Predictions of a model fitted to DFT for materials that may not exist (not calculations)

* film of silicon carbide (110) [F4̄3m] on tetragonal copper indium diselenide (110): ML-r2SCAN+rVV10 with HSE06 band edges valence-band offset (SiC minus CuInSe₂) -0.81 eV
* film of cubic aluminum antimonide (111)B on orthorhombic cesium lead bromide (010): ML-r2SCAN+rVV10 with HSE06 band edges valence-band offset (AlSb minus CsPbBr₃) 0.66 eV
* film of trigonal silicon nitride (101̄0) on tetragonal lead tetrafluoride (001): ML-r2SCAN+rVV10 with HSE06 band edges valence-band offset (Si₃N₄ minus PbF₄) 2.50 eV
* film of rhombohedral alumina(011̄2) on orthorhombic potassium cuprate(III) (010): ML-r2SCAN+rVV10 with HSE06 band edges valence-band offset (Al₂O₃ minus KCuO₂) -1.45 eV
* film of orthorhombic Ag₂BaSnS₄(001) on tetragonal Ca₄As₂O(001): ML-r2SCAN+rVV10 with HSE06 band edges valence-band offset (Ag₂BaSnS₄ minus Ca₄As₂O) -0.20 eV
* Cmcm BaZnOS(010) on P63/mmc Li3P(0001): ML-r2SCAN+rVV10 with HSE06 band edges valence-band offset (BaZnOS minus Li₃P) -2.30 eV
* film of stannite Cu₂CdSnTe₄(101) on tetragonal barium peroxide (001): ML-r2SCAN+rVV10 with HSE06 band edges valence-band offset (Cu₂CdSnTe₄ minus BaO₂) 1.37 eV
* R-3m AgScO2(11-20) on R-3m RbNdSe2(10-11): ML-r2SCAN+rVV10 with HSE06 band edges (remark: 4f levels left out) valence-band offset (AgScO₂ minus RbNdSe₂) -0.57 eV
* film of trigonal lanthanum oxide (0001) on cubic potassium bromide (110): ML-r2SCAN+rVV10 with HSE06 band edges valence-band offset (La₂O₃ minus KBr) 0.58 eV
* P-4m2 CdZnTe2(100) [zincblende (110)] on R-3m CdCN2(01-12): ML-r2SCAN+rVV10 with HSE06 band edges valence-band offset (CdZnTe₂ minus CdCN₂) 0.80 eV
* film of cubic copper(I) bromide (110) on monazite-type lanthanum vanadate (001): ML-r2SCAN+rVV10 with HSE06 band edges valence-band offset (CuBr minus LaVO₄) 3.17 eV
* C2/c CaAl4O7(100) on P42/nmc HfO2(101): ML-r2SCAN+rVV10 with HSE06 band edges valence-band offset (CaAl₄O₇ minus HfO₂) 0.33 eV
* film of cubic zinc gallate (110) on rhombohedral barium hexafluorotitanate (011̄2): ML-r2SCAN+rVV10 with HSE06 band edges valence-band offset (ZnGa₂O₄ minus BaTiF₆) 2.67 eV
* film of rhombohedral CaPdF₆(123̄2) on rhombohedral LiRhO₂(0001): ML-r2SCAN+rVV10 with HSE06 band edges valence-band offset (CaPdF₆ minus LiRhO₂) -2.27 eV
* film of orthorhombic K₂PtS₂(001) on orthorhombic La₂TiO₅(001): ML-r2SCAN+rVV10 with HSE06 band edges valence-band offset (K₂PtS₂ minus La₂TiO₅) 2.17 eV
* film of M-LiTa₃O₈(110) on rhombohedral gallium borate (101̄4): ML-r2SCAN+rVV10 with HSE06 band edges valence-band offset (LiTa₃O₈ minus GaBO₃) -0.13 eV
* film of cubic calcium selenide (100) on monoclinic bismuth vanadate (010): ML-r2SCAN+rVV10 with HSE06 band edges valence-band offset (CaSe minus BiVO₄) 2.09 eV
* film of trigonal tin disulfide (0001) on tetragonal lead titanate (100): ML-r2SCAN+rVV10 with HSE06 band edges valence-band offset (SnS₂ minus PbTiO₃) -1.45 eV
* I4/mmm KrF2(112) on P-4m2 AlGaAs2(112) [zincblende (110)]: ML-r2SCAN+rVV10 with HSE06 band edges valence-band offset (KrF₂ minus AlGaAs₂) -2.56 eV
* film of C-type lutetium oxide (110) on orthorhombic bismuth sulfide (100): ML-r2SCAN+rVV10 with HSE06 band edges valence-band offset (Lu₂O₃ minus Bi₂S₃) -1.04 eV
* film of monoclinic titanium trisulfide (101̄) on cubic barium zirconate (100): ML-r2SCAN+rVV10 with HSE06 band edges valence-band offset (TiS₃ minus BaZrO₃) 1.19 eV
* film of cubic platinum diphosphide (100) on orthorhombic germanium selenide (100): ML-r2SCAN+rVV10 with HSE06 band edges valence-band offset (PtP₂ minus GeSe) -0.16 eV
* film of tetragonal SrTiN₂(001) on tetragonal Ca₂ZnN₂(001): ML-r2SCAN+rVV10 with HSE06 band edges valence-band offset (SrTiN₂ minus Ca₂ZnN₂) -0.32 eV
* Pnma LaAsTe(101) on P4/nmm PrOBr(001): ML-r2SCAN+rVV10 with HSE06 band edges (remark: 4f levels left out) valence-band offset (LaAsTe minus PrOBr) 3.66 eV
* P63/mmc SrIn2P2(10-10) on Pnma BaCu2Se2(001): ML-r2SCAN+rVV10 with HSE06 band edges valence-band offset (SrIn₂P₂ minus BaCu₂Se₂) 1.04 eV
* film of matlockite-type lead fluorobromide (001) on trigonal Rb₂PtC₂(101̄0): ML-r2SCAN+rVV10 with HSE06 band edges valence-band offset (PbBrF minus Rb₂PtC₂) -3.66 eV
* I4/mmm Nd2O2Te(103) on I4mm Pb2ZrTiO6(110) [perovskite (100)]: ML-r2SCAN+rVV10 with HSE06 band edges (remark: 4f levels left out) valence-band offset (Nd₂O₂Te minus Pb₂ZrTiO₆) 1.93 eV
* film of cubic tin telluride (100) on cubic barium zirconate (100): ML-r2SCAN+rVV10 with HSE06 band edges valence-band offset (SnTe minus BaZrO₃) 3.31 eV
* film of rhombohedral cadmium chloride (0001) on cubic argon(111): ML-r2SCAN+rVV10 with HSE06 band edges valence-band offset (CdCl₂ minus Ar) 2.21 eV
* film of tetragonal Sr₄P₂O(001) on rhombohedral alumina(0001): ML-r2SCAN+rVV10 with HSE06 band edges valence-band offset (Sr₄P₂O minus Al₂O₃) 3.81 eV
* film of cubic zinc sulfide (110) on spinel magnesium scandium sulfide (110): ML-r2SCAN+rVV10 with HSE06 band edges valence-band offset (ZnS minus MgSc₂S₄) 0.38 eV
* film of cubic ruthenium disulfide (100) on monoclinic scandium niobate (010): ML-r2SCAN+rVV10 with HSE06 band edges valence-band offset (RuS₂ minus ScNbO₄) 2.23 eV